Learned estimates of DFT results (not simulated directly).

ML-HSE06 with spin–orbit coupling run on In₀.₁₂₅Al₀.₈₇₅As₀.₆₂₅Sb₀.₃₇₅/Cd₀.₃₁₂₅Mg₀.₆₈₇₅Se interface, strained to InP (001) (remark: this method failed a lab check) finished: valence band step from the second layer to the first layer = 1.56 eV
ML-r2SCAN with HSE06 band edges run on Ni3Sn4 on Si(001), with segregated Ti (remark: this method failed a lab check) finished: n-type barrier height = 0.49 eV
ML-r2SCAN meta-GGA run on Tm2PdGe6 (space group Amm2) finished: plasma energy = 4.24 eV
ML-r2SCAN+rVV10 with HSE06 band edges run on 1L-α-In₂Se₃ (tetrahedral In down) in contact with TiC(100) (remark: this method failed a lab check) finished: n-type barrier height = 0.55 eV